These calculated values have been blurred a little, so none is exact

{"compound": "4H-SiC", "space_group": "P6_3mc, no. 186", "system": "Si-site Sc complexed with Si-site Al (Sc_Si–Al_Si)", "method": "approximate HSE06", "E_bind for Al_Si^× + Sc_Si^× -> (Al_Si–Sc_Si)^× (positive means attraction) [eV]": 0.34}
{"compound": "alpha-GaN", "system": "N self-interstitial complexed with Ga-site Sn (N_i–Sn_Ga)", "method": "approximate HSE06", "E_bind for Sn_Ga^• + N_i^• -> (Sn_Ga–N_i)^•• (positive means attraction) [eV]": -0.57}
{"compound": "monoclinic ZrO2", "space_group": "P21/c", "system": "Ga on Zr's site next to Si on Zr's site", "method": "approximate HSE06", "E_bind for neutral defects (positive means attraction) [eV]": 0.94}
{"compound": "diamond cubic Si", "space_group": "Fd-3m", "system": "S on Si's site next to interstitial Ni", "method": "approximate HSE06", "E_bind for S_Si^× + Ni_i^× -> (S_Si–Ni_i)^× (positive means attraction) [eV]": 0.23}
{"compound": "alpha-Al2O3", "space_group": "R-3c, no. 167", "system": "vacant Al site complexed with Al-site Ga (Va_Al–Ga_Al)", "method": "approximate HSE06", "remark": "Ga_Al–v_Al can rearrange into a lower defect; v_Al can rearrange into a lower defect", "E_bind for Ga_Al^× + Va_Al′ -> (Ga_Al–Va_Al)′ (positive means attraction) [eV]": 0.06}